ML estimates (not calculations).

crystal; space group; system; functional; four phonon percent of heat carrying phonons scattering
BaSc2S4; Cmcm, No. 63; at T = 300 K; ML-DFT-r2SCAN; 7.6
Gd2Te3; P-3m1, No. 164; at T = 300 K; ML-r2SCAN+U; 9.2
Ra3ZrF10; Cmcm, No. 63; at T = 300 K; ML-DFT-r2SCAN; 19.8
TlGaMo2O8; C2/c, No. 15; at T = 300 K; ML-DFT-r2SCAN; 19.1
TiNa2P2; P-3m1; at 300 K; ML-r2SCAN+rVV10; 11.6
triclinic NdBO3; -; at T = 300 K; ML-DFT-r2SCAN; 12.2
ErBi2O4I; P4/mmm, No. 123; at T = 300 K; ML-r2SCAN+U; 12.0
Sn4SeO5; C2/m, No. 12; at T = 300 K; ML-r2SCAN+rVV10; 10.8
LaTi(PO4)2; C2, No. 5; at T = 300 K; ML-r2SCAN+U; 10.4
RbSb(PO4)2; R-3; at 300 K; ML-DFT-r2SCAN; 19.4
SiTe2F12; Pnnm, No. 58; at T = 300 K; ML-r2SCAN+rVV10; 26.0
MgZr3GaAg7Te9Se3; I-4; at 300 K; ML-r2SCAN+rVV10; 26.6
FeV2O6; C2/m, No. 12; at T = 300 K; ML-r2SCAN+U; 10.3
K4Cd3O5; C2/c, No. 15; at T = 300 K; ML-DFT-r2SCAN; 17.3
Y2Se2S; Ibam, No. 72; at T = 300 K; ML-r2SCAN+rVV10; 13.6
Mg3ZnAu8O16; P321, No. 150; at T = 300 K; ML-DFT-r2SCAN; 8.8
MnSn2Pb4O8; P1, No. 1; at T = 300 K; ML-r2SCAN+U; 13.9
YScS3; R3c, No. 161; at T = 300 K; ML-DFT-r2SCAN; 5.79
Sr3IrO6; R-3, No. 148; at T = 300 K; ML-DFT-r2SCAN; 3.76
Y3SbS3; P42/mmc; at 300 K; ML-r2SCAN+rVV10; 10.7
YGa2N3; Cmc21, No. 36; at T = 300 K; ML-DFT-r2SCAN; 4.00
Ba2MoO5; P1, No. 1; at T = 300 K; ML-DFT-r2SCAN; 13.2
BeBr2; I-4m2, No. 119; at T = 300 K; ML-r2SCAN+rVV10; 21.4
MgRuSbO6; P42nm, No. 102; at T = 300 K; ML-DFT-r2SCAN; 2.86